Within ML-r²SCAN, Ca8YMgZn10Pd2 (space group Pmmm) is found to have an ε$_{2}$^inter(0.5 eV) of 105.

Within ML-r²SCAN, Rb$_{2}$WO$_{4}$ (space group Fd$\bar{3}$m, No. 227) is found to have a vibrational contribution to the free energy at 50 K of 52.7 meV atom⁻¹.